Output of a DFT surrogate for materials that may not exist (not calculations).

an ML model of a learned potential gives a-Si9As19Se39S33 (at.%) a density of 3.20 g/cm³.
an ML model of a learned potential gives a-Ge19Si26As6Te38Se11 (at.%) a density of 4.40 g/cm³.
an ML model of a learned potential predicts that a-Si0.72Mg0.28O1.428N0.195 has a density of 2.51 g/cm³.
an ML model of a learned potential predicts that a-Ta0.5Si0.5O1.125N0.75 has a density of 5.42 g/cm³.
an ML model of a learned potential predicts that a-Si0.97Sc0.03O1.371N0.409 has a density of 2.49 g/cm³.
an ML model of a learned potential predicts that a-(SiO2)0.76(SrO)0.24 has a density of 2.80 g/cm³.
an ML model of a learned potential gives a-Ti0.42La0.37Si0.21O1.189N0.418 a density of 4.92 g/cm³.
an ML model of a learned potential predicts that a-Al0.5Si0.32Ta0.09Y0.09O1.295N0.304 has a density of 3.63 g/cm³.